ML-HSE06 hybrid DFT gives triclinic Se$_{8}$O$_{17}$F$_{15}$ (P1) a predicted band gap of 3.08 eV.
ML-r2SCAN meta-GGA gives the (150) surface of LaBiAl2O6 (Cmc21) a γ$_{surf}$ of 1.32 J/m^2.
ML-r2SCAN+rVV10 gives the monoclinic LiSr$_{2}$GaS$_{4}$ (10-4) surface (P2$_{1}$/m) (from the bulk band edges) an ionization potential (IP) of 4.65 eV.
ML-r2SCAN meta-GGA predicts that a film of ruthenium dioxide on 3C-SiC(110) has an interfacial energy of -3.64 J/m^2.
an ML model of a dielectric-dependent hybrid + SOC gives a lead metastannate/silver niobate heterostructure, coherently strained to (001)-oriented AgTa$_{0.25}$Sb$_{0.75}$O$_{3}$ (remark: this method failed a lab check) a valence band lineup (PbSnO$_{3}$ measured from AgNbO$_{3}$) of -0.26 eV.
ML-r2SCAN+rVV10 gives monolayer TiS3 on Ir(110) an energy per unit area to separate the interface into unrelaxed slabs of 3.06 J/m^2.
ML-r2SCAN meta-GGA gives a neutral La vacancy defect (Vac$_{La}$) in cubic La$_{13}$Mg$_{2}$Ti$_{5}$Sn (P-43m) (lanthanum-rich environment) a ΔE$_{f}$ of 1.18 eV.
ML-r2SCAN+rVV10 with HSE06 band edges predicts that a Te vacancy defect (Vac$_{Te}$) in rhombohedral BeCd$_{4}$Te$_{5}$ (R3m) (at the allowed chemical potentials that minimize its formation energy) (remark: further charges may be stable) has a defect formation energy with E$_{F}$ halfway between the VBM and CBM of 1.42 eV.
ML-r2SCAN with HSE06 band edges gives a film of PdGa$_{5}$ on gallium arsenide (100) (remark: this method failed a lab check) an n-type Schottky barrier height of 0.73 eV.
ML-r2SCAN meta-GGA predicts that orthorhombic Y$_{4}$Mg$_{7}$Cu$_{3}$ (Pmmm) has a formation enthalpy of -0.11 eV per atom.
ML-r2SCAN+rVV10 with HSE06 band edges predicts that Si on Ga's site in InGa2As3 (Cc) (in the growth that favours it most) (remark: further charges may be stable) has a defect formation energy with E$_{F}$ halfway between the VBM and CBM of 0.15 eV.
ML-RPBE gives the tetragonal Nb$_{3}$B$_{2}$ (310) surface (P4/mbm) an adsorption energy of atomic hydrogen at the GGA-RPBE level of -0.98 eV.
ML-r2SCAN+rVV10 predicts that the (114) surface of Y2Bi2Ni2ThO4 (I4/mmm) has a γ$_{surf}$ of 1.08 J/m^2.
ML-HSE06 hybrid DFT predicts that orthorhombic Y$_{3}$AgGa (Cmcm) has a predicted band gap of 0.00 eV.
ML-HSE06 hybrid DFT gives cubic CaGaF$_{6}$ (Fm-3m) a predicted band gap of 0.00 eV.
ML-r2SCAN meta-GGA predicts that Sr6GeN2 (P-3m1) has a resistivity ρ at 300 K of 43.4 μΩ·cm.